Values estimated by a neural network (not calculations):

We ran ML-r²SCAN on KBiMo2O8 in No. 164 and found that its cohesive energy of the solid is 5.11 eV/atom.

When NaSbSiO4(SeO4) in No. 82 is calculated with ML-r²SCAN, the r2SCAN gap without SOC is 3.08 eV.